Machine-learning estimates, not calculations

Within surrogate r²SCAN+rVV10, P-3m1 MgAl2C2(0001) on Pnna BiNbO4(010) is found to have a work of separation of 1.05 J/m².
AgCl(110) on SrMg$_2$As$_2$(0001) was studied in surrogate r²SCAN+rVV10, where its work of separation equals 1.24 J/m².
AlP(100) on ZnAs$_2$(100) was studied in surrogate r²SCAN+rVV10, where its work of separation equals 0.92 J/m².
monoclinic MoTe$_2$(001) on TiAl(101) was studied in surrogate r²SCAN+rVV10, where its work of separation equals 1.13 J/m².